Y3Ba2Se6 (space group C2/m) / ML-r2SCAN+rVV10 / absorptive part of the interband relative permittivity at 1.5 eV 0.138